Estimates for ideal, clean interfaces

{"formula": "P-3m1 CaCd2P2(0001) on I-42d CuPN2(100)", "xc": "surrogate r2SCAN+rVV10", "ideal work of separation (W_sep) [J m⁻²]": 1.85}
{"formula": "film of orthorhombic PtGe (001) on cubic Ca (100)", "xc": "surrogate r2SCAN+rVV10", "ideal work of separation (W_sep) [J m⁻²]": 2.3}
{"formula": "4H SiC(11-20) on R-3c RhF3(01-12)", "xc": "surrogate r2SCAN+rVV10", "ideal work of separation (W_sep) [J m⁻²]": 2.94}
{"formula": "film of α-MoGe2 (001) on cubic ZnSe (110)", "xc": "surrogate r2SCAN+rVV10", "remark": "this method failed a lab check: work of separation", "ideal work of separation (W_sep) [J m⁻²]": 1.03}
{"formula": "film of monoclinic TaAs2 (20-1) on rhombohedral Pt2Te3 (0001)", "xc": "surrogate r2SCAN+rVV10", "ideal work of separation (W_sep) [J m⁻²]": 0.62}
{"formula": "film of hexagonal YB2 (10-11) on B2 TbMg (110)", "xc": "surrogate r2SCAN+rVV10", "ideal work of separation (W_sep) [J m⁻²]": 2.11}
{"formula": "film of hexagonal Mg (0001) on orthorhombic LaFeO3 (100)", "xc": "surrogate r2SCAN+rVV10", "remark": "this method failed a lab check: work of separation", "ideal work of separation (W_sep) [J m⁻²]": 1.27}
{"formula": "film of δ-Ni2Si (100) on tetragonal MgF2 (100)", "xc": "surrogate r2SCAN+rVV10", "remark": "this method failed a lab check: work of separation", "ideal work of separation (W_sep) [J m⁻²]": 0.46}
{"formula": "film of hexagonal Pd2Si (0001) on monoclinic Nb2O5 (100)", "xc": "surrogate r2SCAN+rVV10", "remark": "this method failed a lab check: work of separation", "ideal work of separation (W_sep) [J m⁻²]": 1.14}
{"formula": "film of fcc Ag (100) on AlB2-type YbSi2 (11-20)", "xc": "surrogate r2SCAN+rVV10", "ideal work of separation (W_sep) [J m⁻²]": 1.64}
{"formula": "film of cubic YPd3 (100) on trigonal La2O3 (0001)", "xc": "surrogate r2SCAN+rVV10", "remark": "this method failed a lab check: work of separation", "ideal work of separation (W_sep) [J m⁻²]": 1.25}
{"formula": "film of wurtz-kesterite Ag2ZnSiS4 (010) on hexagonal ZnO (10-10)", "xc": "surrogate r2SCAN+rVV10", "ideal work of separation (W_sep) [J m⁻²]": 0.71}
{"formula": "P6/mmm NbB2(0001) on Pm-3m HoTl(110)", "xc": "surrogate r2SCAN+rVV10", "ideal work of separation (W_sep) [J m⁻²]": 3.49}
{"formula": "P63/m Nb3S4(11-20) on P-6m2 InSe(0001)", "xc": "surrogate r2SCAN+rVV10", "remark": "this method failed a lab check: work of separation", "ideal work of separation (W_sep) [J m⁻²]": 0.23}
{"formula": "film of hexagonal Mg (10-10) on hexagonal GaS (0001)", "xc": "surrogate r2SCAN+rVV10", "remark": "this method failed a lab check: work of separation", "ideal work of separation (W_sep) [J m⁻²]": 0.39}
{"formula": "Fm-3m InTe(111) on I-42m V3S(110)", "xc": "surrogate r2SCAN+rVV10", "ideal work of separation (W_sep) [J m⁻²]": 1.55}